Within ML-r²SCAN with HSE06 band edges, Vac_F in triclinic Y3Mo4O16F [P-1] (remark: further charges may be stable) is found to have a transition level above valence band (+1/0) of 4.06 eV. Within ML-r²SCAN+rVV10, a-SiZnBON (19.8 at.% Si, 18.8 at.% Zn, 8.5 at.% B, 16.4 at.% O and 36.5 at.% N) (remark: a learned potential made the glass) is found to have a density of 3.64 g/cm³. Fe3GaB [C2/m] was studied in ML-r2SCAN, where its phonon-limited resistivity at 300 K equals 45.0 μΩ cm. amorphous Al89Hf11 oxynitride with 50% N was studied in ML-r2SCAN (remark: a learned potential made the glass), where its static dielectric constant equals 11.0. trigonal CaSbTaO6 [P-31c] was studied in ML-r2SCAN, where its hole mass equals 6.1 m_e. Within ML-r2SCAN, cubic GeV4S8 [F-43m] is found to have a mean linear thermal expansion at 300 K of 11.1 ppm/K. tetragonal Sc3GeB [I4/mmm] was studied in ML-r2SCAN, where its energy of formation equals -0.63 eV/atom. the tetragonal NaAl3As2S2 (001) surface [I-4m2] was studied in ML-r²SCAN+rVV10, where its ionization energy equals 2.96 eV. Within ML-r2SCAN, trigonal Tl4Ti3O8 [P-3m1] is found to have an energy of formation of -2.27 eV/atom. Be3Hg2Se2S3 [P63mc] was studied in ML-r2SCAN, where its electronic permittivity by r2SCAN equals 6.90. Within an ML model of the study of adsorption in HSE06 (starting from r²SCAN's structures), the tetragonal CuAl2Si (100) surface [I-4m2] is found to have an adsorption energy of H by HSE06 of -0.29 eV. The Al_Ir–Ir_Al double antisite in tetragonal LaIrAl3 [I4mm] (charge: 0) was studied in ML-r2SCAN, where its energy to exchange two nearby atoms equals 0.85 eV.